Machine-learning estimates, not calculations

Compound, Symmetry, Case, Theory, Remark, Result
beta-Si3N4, -, Cd_Si-In_Si pair, estimated HSE06, -, binding energy of the -1 complex 0.27 eV
ZrSiO4, I41/amd, "Re migration by the interstitial mechanism, zircon-type, charge +3", ML-r2SCAN, -, hopping barrier for long-range diffusion 1.16 eV
4H-SiC, -, complex of Be on the Si site and a La_C substitution, ML-predicted HSE06, shallow levels aren't counted, energy of the +2/+1 transition below the conduction band bottom 2.72 eV
cubic BN, -, nearest-neighbour pair of C occupying one B site and In on the B sublattice, ML-estimated HSE06, shallow levels aren't counted, location of ε(+1/-1) above the valence band edge 4.83 eV
polar orthorhombic HfO2, -, one La atom in place of a host Hf atom directly beside S at a site normally held by O, estimated HSE06, -, neutral binding energy 1.36 eV
C, Fd-3m, single Sn atom replacing C directly beside Bi occupying one C site, surrogate HSE06, -, binding energy in the neutral charge state -1.32 eV
LaAlO3, -, "Ge on interstitial sites, q = +4, rhombohedral", surrogate r2SCAN, -, diffusion barrier 1.74 eV
α-Al2O3, R-3c, C_O-O_i pair, ML-HSE06, -, binding energy (positive if they attract) (C_O(+1) + O_i(0) → C_O–O_i(+1)) 3.76 eV